These calculated values have been blurred a little, so none is exact.

As for CuAlTe<sub>2</sub> (001) [I-42d]/Ca<sub>4</sub>P<sub>2</sub>O (101) [I4/mmm], the valence band offset of CuAlTe<sub>2</sub> with respect to Ca<sub>4</sub>P<sub>2</sub>O with approximate r2SCAN+rVV10 with HSE06 band edges comes out at about -0.6 eV.
The value we adopt for the approximate DFT (r2SCAN) migration barrier within the (0 0 1) plane of Na migration by the interstitial mechanism in WS2 (P63/mmc, bulk 2H, charge +1) (remark: r2SCAN's barrier changed by -0.16 eV from the smaller supercell to the larger, so it may not be converged in the cell's size) is 1.51 eV.
For interstitial Mn diffusion in monoclinic HfO<sub>2</sub> (P2<sub>1</sub>/c, +2 charge state, unpaired electrons: 3) (remark: If the spin changes on the way, to 5 unpaired electrons, the barrier in r2SCAN could be as low as 2.97 eV; If the spin changes on the way, to 5 unpaired electrons, the barrier in HSE06 could be as low as 2.69 eV), the migration energy along [1 0 1] expected from approximate hybrid DFT (HSE06) is about 3.2 eV.
Density functional theory with approximate DFT (r2SCAN) puts the pair binding energy (positive if bound) for C<sub>O</sub><sup>6+</sup> + Mg<sub>Hf</sub><sup>2-</sup> -> (C<sub>O</sub>-Mg<sub>Hf</sub>)<sup>4+</sup> for the Mg-C pair (Mg<sub>Hf</sub>–C<sub>O</sub>) in monoclinic HfZrO<sub>4</sub> (Pc, ordered alloy phase) (remark: the host may rearrange around C_O–Mg_Hf(+4); C_O–Mg_Hf(+4) may not be converged; the host may rearrange around C_O(+6); C_O(+6) may not be converged) at about 3.1 eV.
Approximate DFT (r2SCAN) | the Te-N pair (Te<sub>As</sub>–N<sub>As</sub>) in ZB GaAs | pair binding energy (positive if bound) for N<sub>As</sub><sup>0</sup> + Te<sub>As</sub><sup>+</sup> -> (N<sub>As</sub>-Te<sub>As</sub>)<sup>+</sup> | -0.46 eV
The approximate hybrid DFT (HSE06) value of the pair binding energy (positive if bound) for neutral defects for the Si-S pair (Si<sub>As</sub>–S<sub>As</sub>) in zinc blende GaAs is about 2.8 eV.
Based on approximate DFT (r2SCAN), the migration barrier for 3D diffusion for interstitial Ti diffusion in fluorite-type CaF<sub>2</sub> (Fm-3m, +2 charge state, unpaired electrons: 2) is estimated at about 3.60 eV.
Here the migration barrier within the (0 0 1) plane for interstitial Mn diffusion in ordered zinc blende InGaAs<sub>2</sub> (P-4m2, +2 charge state, unpaired electrons: 5) is given by approximate hybrid DFT (HSE06) as 0.8 eV.
For vacancy-assisted diffusion of substitutional Nb on Ni sites in orthorhombic NiSi (Pnma), approximate DFT (r2SCAN) gives the migration energy along [0 1 0] as about 2.0 eV.
The ε(2+/0) − E<sub>v</sub> that approximate DFT (r2SCAN) assigns to the vacancy-vacancy pair (v<sub>O</sub>–v<sub>O</sub>) in orthorhombic Si<sub>2</sub>N<sub>2</sub>O (Cmc2<sub>1</sub>) is about 0.4 eV.
According to approximate r2SCAN with hybrid band edges, the electron injection barrier for amorphous Ta0.8La0.2O2.3 on GaN (remark: a learned potential made the glass; this method failed a lab check: barrier for electrons) equals about 1.3 eV.
Checked the approximate r2SCAN (VASP, relaxed) segregation energy with respect to a bulk site for P for Si in plane 1 (site 3, with 4 Ti and 2 Si as neighbours) at a contact of amorphous Ti0.50(Si,Ge)0.50 on Si0.5Ge0.5, sample 6 and got -1.49 eV.
The short answer is that the approximate HSE06 + SOC conduction band offset of AlN with respect to In<sub>0.0625</sub>Al<sub>0.8125</sub>Ga<sub>0.125</sub>N for the interface of In<sub>0.0625</sub>Al<sub>0.8125</sub>Ga<sub>0.125</sub>N with AlN, strained to AlN (0001) is about 0.81 eV.
With the approximate hybrid DFT (HSE06) functional, the metastable acceptor ionization energy (0/-) for the vacancy-vacancy pair (v<sub>O</sub>–v<sub>O</sub>) in zircon-type ZrSiO<sub>4</sub> works out to about 6.2 eV.
